ML-r2SCAN+rVV10, against HSE06's band edges predicts that zinc replacing germanium (ZnGe) in monoclinic germanium disulphide (GeS2) [P21/c, monoclinic] has a defect's deepest level, from the nearer band edge of 1.54 eV.

ML-r2SCAN+rVV10 shifted to the HSE06 gap gives Rb6SbO5Br [F-43m] an efficiency of an ideal solar cell 0.5 μm thick by direct absorption of 7.4 %.